Machine-learning estimates for known or invented materials (not calculations).

Calculations on C9F4FeN2O4 (P21/c) with ML-r2SCAN+rVV10 yield an electron effective mass m* of 6.4 m₀.
With ML-DFT (r2SCAN), we obtain for tetragonal sodium hafnium silver fluoride Na3HfAgF8 (I-4m2, #119) an εs of 7.6.